Values estimated by a neural network (not first-principles results).

When the Si₀.₄₆₈₇₅Ge₀.₅Sn₀.₀₃₁₂₅–In₀.₃₁₂₅Ga₀.₆₈₇₅As₀.₈₁₂₅P₀.₁₈₇₅ heterointerface, coherently strained to (001)-oriented GaAs is calculated with ML-HSE06 + SOC, the estimated energy gap of the second layer is 1.07 eV. We ran ML-r2SCAN shifted to the HSE06 gap on EuInSi₂O₇ [C2, no. 5] and found that its estimated excess of the optical onset over the energy gap is 0.033 eV. When AgSb₂GeTe₄ [P2/m, no. 10] is calculated with ML-r2SCAN+rVV10, the R(550 nm) is 76.7 %. We ran ML-r2SCAN on Tm₂YbPo₄ [Pnma, no. 62] and found that its sound velocity vT (shear mode) is 1.54 km/s. We ran ML-r2SCAN+rVV10 and r2SCAN on CsTmZrS₄ [P2₁2₁2₁, no. 19] and found that its max. polar LO freq. is 376 cm^-1. When ordered Zr₀.₅Ti₂.₅Fe₂ [P4/mmm, no. 123] is calculated with ML-r2SCAN, the ε2^inter(2 eV) is 31.3. We ran ML-r2SCAN on YCu₃Au₂ [P6/mmm, no. 191] and found that its ρ0λ product is 11.2 ×10⁻¹⁶ Ω m². When Ba₆Nb₂O₁₁ [P1, no. 1] is calculated with ML-r2SCAN, the polaron binding energy for electrons is 211 meV. We ran ML-r2SCAN on Cr2Ir3Al [P4/mmm] and found that its E_form (SOC) is -0.48 eV per atom. We ran an ML model of an independent-particle absorption spectrum (r2SCAN, shifted to G0W0's gap) on Mg₂SnP₂ [P6₃/mmc, no. 194] and found that its 589 nm refractive index is 4.38. When Mg₂Ca(BO₃)₂ [C2/m, no. 12] is calculated with ML-r2SCAN, the vib. free energy (200 K) is 89.0 meV atom⁻¹. When Zr2AlFeF14 [Ibam] is calculated with ML-r2SCAN+U, the maximum local spin magnetic moment μ_spin within a sphere is 4.12 μ_B. We ran ML-r2SCAN on Ca₂Ir₅GaB₂ [P4/mbm, no. 127] and found that its density of states at the Fermi energy is 0.287 per eV per atom. We ran ML-r2SCAN+rVV10 with HSE06 band edges on a film of orthorhombic SrN₆(011) on hexagonal YCuO₂(112̄0) and found that its conduction band lineup (film measured from the substrate) is -0.42 eV. When RaSr₃Te₄ [Pm3̄m, no. 221] is calculated with ML-HSE06, the estimated band-gap energy (incl. SOC) is 2.08 eV. We ran ML-r2SCAN on Nb₄Al₁₁Pt [Pmmm, no. 47] and found that its A^U is 0.259. When the tetragonal Zr₃GeO₈(001)/α-Cr₂O₃(0001) interface is calculated with ML-r2SCAN+rVV10, the shortest interatomic distance across the interface is 1.96 Å. When ordered CuGa₀.₆Al₀.₄ [C2/m, no. 12] is calculated with ML-r2SCAN, the ferromagnetic stabilization energy relative to the lowest competing magnetic order is 0 meV per magnetic atom. When Ti₆Ta₃Au₄C₆ [R3̄m, no. 166] is calculated with ML-r2SCAN, the ωp,min is 2.43 eV. We ran ML-r2SCAN+rVV10 shifted to the HSE06 gap on ZrTi₂Pb₃O₁₂ [P2/m, no. 10] and found that its direct absorption edge (α = 10 μm⁻¹) is 3.47 eV. We ran ML-r2SCAN on Ca₁₆Ni₉Ir₄ [P3̄m1, no. 164] and found that its saturation magnetisation μ_0M_s is 0.009 T. We ran ML-r2SCAN+U on Cu₂₃CrO₂₄ [P1̄, no. 2] and found that its energy width of the spin-wave spectrum is 107 meV. We ran ML-r2SCAN shifted to the HSE06 gap on YVBO₅ [P4/nbm, no. 125] and found that its Abbe number is 30.7. When Zn3InGaO6 [R3m] is calculated with ML-r2SCAN, the Fröhlich electron-phonon coupling parameter for holes is 3.8.